ML-r2SCAN with hybrid band edges gives amorphous La0.6Si0.4O1.7 on InAlAs2 (remark: a learned potential made the glass; this method failed a lab check) an Ec(insulator) - Ec(semiconductor) of 2.4 eV.
ML-r2SCAN with hybrid band edges predicts that the interface between a-Ta0.6La0.4O1.8N0.2 and GaN (remark: a learned potential made the glass; this method failed a lab check) has an Ec(insulator) - Ec(semiconductor) of 1.4 eV.
ML-r2SCAN with hybrid band edges predicts that amorphous Dy0.8Ba0.2O1.4 on GaN (remark: a learned potential made the glass; this method failed a lab check; 4f levels left out) has an Ec(insulator) - Ec(semiconductor) of 1.4 eV.
ML-r2SCAN with hybrid band edges gives amorphous Dy1O1.29N0.14 on GaN (remark: a learned potential made the glass; this method failed a lab check; 4f levels left out) an Ec(insulator) - Ec(semiconductor) of 1.2 eV.
ML-r2SCAN with hybrid band edges gives the interface between a-MgS and InGaSb2 (remark: a learned potential made the glass; this method failed a lab check) an Ec(insulator) - Ec(semiconductor) of 2.4 eV.
ML-r2SCAN with hybrid band edges gives amorphous Ba0.7Si0.3O1.3 on Si (remark: a learned potential made the glass; this method failed a lab check) an Ec(insulator) - Ec(semiconductor) of 1.7 eV.
ML-r2SCAN with hybrid band edges predicts that the interface between a-B0.6Zn0.4O0.79N0.34 and InAlAs2 (remark: a learned potential made the glass; this method failed a lab check) has an Ec(insulator) - Ec(semiconductor) of 1.8 eV.
ML-r2SCAN with hybrid band edges gives the interface between a-Ti0.6Nb0.4O2.2 and monolayer WSe2 (remark: a learned potential made the glass; this method failed a lab check) an Ec(insulator) - Ec(semiconductor) of -0.4 eV.
ML-r2SCAN with hybrid band edges gives the interface between a-Ge0.6Al0.4O1.1N0.47 and 4H-SiC (remark: a learned potential made the glass; this method failed a lab check) an Ec(insulator) - Ec(semiconductor) of -0.1 eV.
ML-r2SCAN with hybrid band edges predicts that the interface between a-MgSiO3 and GaSb (remark: a learned potential made the glass; this method failed a lab check) has an Ec(insulator) - Ec(semiconductor) of 3.1 eV.
ML-r2SCAN with hybrid band edges gives amorphous Al0.8Ca0.2O1.4 on SiGe3 (remark: a learned potential made the glass; this method failed a lab check) an Ec(insulator) - Ec(semiconductor) of 2.5 eV.
ML-r2SCAN with hybrid band edges predicts that the interface between a-P2O5 and InGaAs2 (remark: a learned potential made the glass; this method failed a lab check) has an Ec(insulator) - Ec(semiconductor) of 4.8 eV.
ML-r2SCAN with hybrid band edges predicts that the interface between a-Hf2Ga2O7 and GaN (remark: a learned potential made the glass; this method failed a lab check) has an Ec(insulator) - Ec(semiconductor) of 1.4 eV.
ML-r2SCAN with hybrid band edges predicts that amorphous LuPrO3 on GaN (remark: a learned potential made the glass; this method failed a lab check; 4f levels left out) has an Ec(insulator) - Ec(semiconductor) of 1.4 eV.
ML-r2SCAN with hybrid band edges predicts that amorphous Lu0.5Er0.5O1.09N0.27 on GaN (remark: a learned potential made the glass; this method failed a lab check; 4f levels left out) has an Ec(insulator) - Ec(semiconductor) of 1.1 eV.
ML-r2SCAN with hybrid band edges gives the interface between a-Lu0.5Ti0.5O1.5N0.17 and 4H-SiC (remark: a learned potential made the glass; this method failed a lab check) an Ec(insulator) - Ec(semiconductor) of -0.4 eV.
ML-r2SCAN with hybrid band edges predicts that the interface between a-Hf0.7Y0.3O1.85 and Si3Ge (remark: a learned potential made the glass; this method failed a lab check) has an Ec(insulator) - Ec(semiconductor) of 1.9 eV.
ML-r2SCAN with hybrid band edges predicts that the interface between a-MgSiO3 and GaN (remark: a learned potential made the glass; this method failed a lab check) has an Ec(insulator) - Ec(semiconductor) of 3.0 eV.
ML-r2SCAN with hybrid band edges predicts that the interface between a-Ho0.7Ta0.3O1.8 and GaN (remark: a learned potential made the glass; this method failed a lab check; 4f levels left out) has an Ec(insulator) - Ec(semiconductor) of 1.6 eV.
ML-r2SCAN with hybrid band edges predicts that the interface between a-B0.5Si0.5O0.7N0.7 and 4H-SiC (remark: a learned potential made the glass; this method failed a lab check) has an Ec(insulator) - Ec(semiconductor) of 2.9 eV.
ML-r2SCAN with hybrid band edges gives amorphous MgO on Ge7Sn (remark: a learned potential made the glass; this method failed a lab check) an Ec(insulator) - Ec(semiconductor) of 2.7 eV.
ML-r2SCAN with hybrid band edges predicts that amorphous Tm0.6Ga0.4O1.5 on GaN (remark: a learned potential made the glass; this method failed a lab check; 4f levels left out) has an Ec(insulator) - Ec(semiconductor) of 1.1 eV.
ML-r2SCAN with hybrid band edges gives the interface between a-Ta0.8Si0.2O1.6 and Si3Ge (remark: a learned potential made the glass; this method failed a lab check) an Ec(insulator) - Ec(semiconductor) of 1.0 eV.
ML-r2SCAN with hybrid band edges gives the interface between a-Si2P2O9 and monolayer MoS2 (remark: a learned potential made the glass; this method failed a lab check) an Ec(insulator) - Ec(semiconductor) of 2.9 eV.
ML-r2SCAN with hybrid band edges predicts that the interface between a-Y0.6Sr0.4O1.3 and SiGe (remark: a learned potential made the glass; this method failed a lab check) has an Ec(insulator) - Ec(semiconductor) of 1.7 eV.
ML-r2SCAN with hybrid band edges gives the interface between a-Zr0.8Ho0.2O1.9 and GaN (remark: a learned potential made the glass; this method failed a lab check; 4f levels left out) an Ec(insulator) - Ec(semiconductor) of 1.4 eV.
ML-r2SCAN with hybrid band edges gives the interface between a-Tm0.7Er0.3O0.91N0.39 and SiGe3 (remark: a learned potential made the glass; this method failed a lab check; 4f levels left out) an Ec(insulator) - Ec(semiconductor) of 1.7 eV.
ML-r2SCAN with hybrid band edges gives the interface between a-Y0.7Zr0.3O1.65 and SiGe (remark: a learned potential made the glass; this method failed a lab check) an Ec(insulator) - Ec(semiconductor) of 2.0 eV.
ML-r2SCAN with hybrid band edges predicts that amorphous La0.8Hf0.2O1.37N0.15 on monolayer MoS2 (remark: a learned potential made the glass; this method failed a lab check) has an Ec(insulator) - Ec(semiconductor) of 3.2 eV.
ML-r2SCAN with hybrid band edges gives the interface between a-ScTaO4 and Ge (remark: a learned potential made the glass; this method failed a lab check) an Ec(insulator) - Ec(semiconductor) of 2.2 eV.
ML-r2SCAN with hybrid band edges predicts that the interface between a-Nb0.9Ga0.1O2.4 and monolayer WSe2 (remark: a learned potential made the glass; this method failed a lab check) has an Ec(insulator) - Ec(semiconductor) of -0.4 eV.
ML-r2SCAN with hybrid band edges gives amorphous Sc0.7Zn0.3O1.35 on GaN (remark: a learned potential made the glass; this method failed a lab check) an Ec(insulator) - Ec(semiconductor) of 1.2 eV.